Estimated by a model fitted to DFT

According to ML-estimated HSE06, K on Hf's site next to interstitial N in monoclinic HfO2 in P21/c has a binding energy (energy cost of separating the pair) for (K_Hf-N_i)^0 from K_Hf^2- + N_i^2+ of 2.64 eV.
According to ML-estimated HSE06, Mo on Ce's site next to a vacancy of O in ceria (CeO2) in Fm-3m has a binding energy (energy cost of separating the pair) for (Mo_Ce-V_O)^- from Mo_Ce^- + V_O^0 of 0.67 eV.
According to estimated HSE06, a vacancy–Y defect pair (V_Si–Y_Si) in low quartz (SiO2) has a binding energy (energy cost of separating the pair) for (Y_Si-V_Si)^2- from Y_Si^- + V_Si^- of 2.99 eV.
According to ML-estimated HSE06, a Si–Nb defect pair (Si_Al–Nb_Al) in θ-Al2O3 has a binding energy (energy cost of separating the pair) for Fermi level at the conduction band minimum of 0.55 eV.
At the ML-predicted HSE06 level, a K–Al defect pair (K_i–Al_Ge) in Ge shows a binding energy (energy cost of separating the pair) for (Al_Ge-K_i)^0 from Al_Ge^- + K_i^+ of 0.41 eV.
According to surrogate HSE06, P on Si's site next to interstitial H in diamond cubic Si in Fd-3m has a binding energy (energy cost of separating the pair) for neutral pair from neutral constituents of 1.45 eV.
According to ML-predicted HSE06, F on N's site next to interstitial Li in wurtzite GaN in P63mc has a binding energy (energy cost of separating the pair) for neutral pair from neutral constituents of 0.44 eV.
According to ML-predicted HSE06, a Cu–Co defect pair (Cu_i–Co_i) in 4H-SiC in P63mc, No. 186 has a binding energy (energy cost of separating the pair) for neutral pair from neutral constituents of 1.23 eV.
At the surrogate HSE06 level, a Mn–Mg defect pair (Mn_i–Mg_Si) in β-Si3N4 in P63/m, No. 176 shows a binding energy (energy cost of separating the pair) for (Mg_Si-Mn_i)^2+ from Mg_Si^0 + Mn_i^2+ of 2.74 eV.
According to surrogate HSE06, a Li–Sr defect pair (Li_i–Sr_Al) in AlN has a binding energy (energy cost of separating the pair) for (Sr_Al-Li_i)^0 from Sr_Al^- + Li_i^+ of 0.91 eV.
According to ML-predicted HSE06, a Sr–P defect pair (Sr_Ga–P_O) in β-Ga2O3 has a binding energy (energy cost of separating the pair) for (P_O-Sr_Ga)^0 from P_O^+ + Sr_Ga^- of 0.45 eV.
According to estimated HSE06, a Zr–Fe defect pair (Zr_La–Fe_La) in hexagonal La2O3 has a binding energy (energy cost of separating the pair) for (Fe_La-Zr_La)^0 from Fe_La^- + Zr_La^+ of 0.4 eV.
According to surrogate HSE06, a vacancy–Sc defect pair (V_In–Sc_In) in bixbyite In2O3 has a binding energy (energy cost of separating the pair) for (Sc_In-V_In)^3- from Sc_In^0 + V_In^3- of 0.14 eV.
According to ML-estimated HSE06, a Fe–S defect pair (Fe_i–S_O) in ordered Hf0.5Zr0.5O2 in Pc, No. 7 (ordered alloy phase) has a binding energy (energy cost of separating the pair) for (S_O-Fe_i)^+ from S_O^0 + Fe_i^+ of 0.36 eV.
At the ML-estimated HSE06 level, a Ta–N defect pair (Ta_Ge–N_Ge) in zinc-blende Si0.5Ge0.5 (ordered alloy phase) shows a binding energy (energy cost of separating the pair) for (N_Ge-Ta_Ge)^+ from N_Ge^0 + Ta_Ge^+ of 0.35 eV.
According to estimated HSE06, a Cr–Al defect pair (Cr_i–Al_Zn) in ZnO has a binding energy (energy cost of separating the pair) for (Al_Zn-Cr_i)^3+ from Al_Zn^+ + Cr_i^2+ of -1.11 eV.
At the ML-predicted HSE06 level, a Na–Ta defect pair (Na_i–Ta_Mo) in 2H-MoS2 in P63/mmc, No. 194 shows a binding energy (energy cost of separating the pair) for (Ta_Mo-Na_i)^0 from Ta_Mo^- + Na_i^+ of 0.38 eV.
At the estimated HSE06 level, a Mg–Ba defect pair (Mg_Ga–Ba_Ga) in ZnGaInO4 in P2/m, No. 10 (ordered alloy phase) shows a binding energy (energy cost of separating the pair) for Fermi level in the middle of the gap of -0.13 eV.
At the surrogate HSE06 level, a Be–B defect pair (Be_Zr–B_Zr) in monoclinic ZrO2 shows a binding energy (energy cost of separating the pair) for (B_Zr-Be_Zr)^- from B_Zr^- + Be_Zr^0 of 1.12 eV.
According to estimated HSE06, a vacancy of Y next to interstitial Li in cubic Y2O3 in Ia-3 has a binding energy (energy cost of separating the pair) for (V_Y-Li_i)^+ from V_Y^0 + Li_i^+ of 1.31 eV.
According to surrogate HSE06, an O–Na defect pair (O_i–Na_i) in GaAs has a binding energy (energy cost of separating the pair) for (Na_i-O_i)^+ from Na_i^+ + O_i^0 of 0.26 eV.
At the ML-HSE06 level, an Y–N defect pair (Y_Cu–N_O) in cuprite Cu2O shows a binding energy (energy cost of separating the pair) for (N_O-Y_Cu)^+ from N_O^- + Y_Cu^2+ of 1.47 eV.
According to surrogate HSE06, a Ti–Ga defect pair (Ti_In–Ga_P) in InP has a binding energy (energy cost of separating the pair) for (Ga_P-Ti_In)^+ from Ga_P^0 + Ti_In^+ of 0.51 eV.
At the ML-predicted HSE06 level, a Na–Mg defect pair (Na_Sn–Mg_Sn) in tetragonal SnO shows a binding energy (energy cost of separating the pair) for Fermi level at the valence band maximum of 0.15 eV.